None of the values below was calculated or measured; each is a machine-learned estimate of what the named method would yield. Some random noise has been added.

Checked the surrogate HSE06 binding energy (cost of moving the two defects far apart, all species neutral) for the first-neighbour pair formed by Ag at an interstitial site and an extra Cu atom between lattice sites in SiGe, ordered as zinc blende (the real alloy is random) and got about 0.32 eV.
For silicon containing Zr at an interstitial site and an interstitial Pd atom as nearest neighbours, the neutral complex binding energy at the surrogate HSE06 level of theory is 0.8 eV.
We report the surrogate HSE06 binding energy (drop in energy from two distant neutral defects to one neutral pair) for an extra Li atom between lattice sites and Si at a site normally held by Ge side by side in Ge as 0.31 eV.
In the case of the Cu_Si substitutional defect as a nearest neighbour of the C_i defect in SiGe, the neutral-pair binding energy (positive when the pair is more stable than its separate neutral parts) from surrogate HSE06 is 1.7 eV.
In the case of an interstitial Na atom as a nearest neighbour of an interstitial C atom in SiGe, ordered as zinc blende (the real alloy is random), the pair binding energy (energy of the isolated neutral defects minus that of the neutral pair) from surrogate HSE06 is 1.3 eV.
In this work, the neutral binding energy (referenced to the two isolated neutral defects, positive if pairing is favoured) for substitutional vanadium immediately neighbouring a substitutional Cl atom in Ge (Fd-3m) at the surrogate HSE06 level is about 1.44 eV.
Applied to a defect pair in SiGe, ordered as zinc blende (the real alloy is random) with a single Bi atom replacing Ge next to Sc substituting for Ge (remark: all defects neutral), surrogate HSE06 gives the defect-defect binding energy as about 1.2 eV.
The interstitial trapping energy obtained with surrogate HSE06 for a vacant site bordered by one Ga in substitutional positions in germanium with a single Co interstitial attached (remark: all defects neutral) is about 3.1 eV.
We report the surrogate HSE06 trap binding energy (last interstitial only, all species neutral, positive if trapped) for H at an interstitial site trapped by a vacancy whose nearest neighbours include four In in silicon as about 1.50 eV.
With surrogate HSE06, the neutral complex binding energy for one Ni atom in an interstitial position and a single Nb interstitial in adjacent positions in the germanium lattice is 1.05 eV.
According to surrogate HSE06, the cluster binding energy (isolated neutral vacancy and dopants minus the neutral cluster) for a monovacancy with one Sb and two Ga substituted in its first shell in germanium equals about 2.55 eV.
The surrogate HSE06 number for the interstitial detachment energy (cost of moving the added interstitial far from the cluster, all species neutral) of the Na interstitial added to a dopant-vacancy complex of composition B2V in silicon is 3.2 eV.
With exchange and correlation described by surrogate HSE06, the pairing energy (isolated neutral defects minus neutral pair, positive if bound) for the first-neighbour pair formed by a single N atom replacing Si and Ru at a site normally held by Ge in SiGe, ordered as zinc blende (the real alloy is random) is 1.8 eV.
For the C_i defect added to the CV complex in Si (Fd-3m), surrogate HSE06 gives the sequential binding energy (energy with which the preformed neutral cluster holds one further neutral interstitial) as 5.0 eV.
The value we adopt for the surrogate HSE06 neutral complex binding energy of Na at a site normally held by Si next to the In-on-Si substitution in Si is 1.6 eV.
Q: What is the surrogate HSE06 binding energy (drop in energy from two distant neutral defects to one neutral pair) for a substitutional C atom and Au at an interstitial site in adjacent positions in the silicon lattice? A: 0.32 eV.
